Pm-3m TiRu(100)/R-3 MgPdF6(0001)
functional: ML-r²SCAN+rVV10 with HSE06 band edges
remark: this method failed a lab check
Ec − EF at the interface: 0.64 eV

P42/mnm RuO2(100)/Fm-3m CaS(100)
functional: ML-r²SCAN+rVV10 with HSE06 band edges
remark: this method failed a lab check
Ec − EF at the interface: 2.48 eV

Fm-3m Cu(110)/I41/amd SrCu2O2(100)
functional: ML-r²SCAN+rVV10 with HSE06 band edges
remark: this method failed a lab check
Ec − EF at the interface: 1.52 eV

P63/mmc Ti(10-10)/P42/nmc ZrO2(001)
functional: ML-r²SCAN+rVV10 with HSE06 band edges
remark: this method failed a lab check
Ec − EF at the interface: 0.96 eV

Pnma NiGe(001)/P4/mbm RbAlF4(100), coincidence cell 2
functional: ML-r²SCAN+rVV10 with HSE06 band edges
remark: this method failed a lab check
Ec − EF at the interface: 3.36 eV

Pm-3m AuZn(110)/P-31m Li2ZrF6(10-11)
functional: ML-r²SCAN+rVV10 with HSE06 band edges
remark: this method failed a lab check
Ec − EF at the interface: 1.78 eV

Pmmn Cu3Al(001)/Pmc21 AlGaN2(100) [wurtzite (11-20)]
functional: ML-r²SCAN+rVV10 with HSE06 band edges
remark: this method failed a lab check
Ec − EF at the interface: 2.02 eV

Cmcm ZrSi2(010)/Pnma Sb2Se3(100)
functional: ML-r²SCAN+rVV10 with HSE06 band edges
remark: this method failed a lab check
Ec − EF at the interface: 0.43 eV

P6/mmm YCu5(10-10)/P63/mmc InGaO3(0001)
functional: ML-r²SCAN+rVV10 with HSE06 band edges
remark: this method failed a lab check
Ec − EF at the interface: -0.37 eV

R32 Ni3Se2(10-11)/F-43m AlSb(100), coincidence cell 4
functional: ML-r²SCAN+rVV10 with HSE06 band edges
remark: this method failed a lab check
Ec − EF at the interface: 1.18 eV

Pbam Ru5Si3(010)/C2/c SrSiO3(10-1)
functional: ML-r²SCAN+rVV10 with HSE06 band edges
remark: this method failed a lab check
Ec − EF at the interface: 2.07 eV

P6/mmm VB2(10-11)/Pmn21 Cu2ZnSiS4(110)
functional: ML-r²SCAN+rVV10 with HSE06 band edges
remark: this method failed a lab check
Ec − EF at the interface: 1.58 eV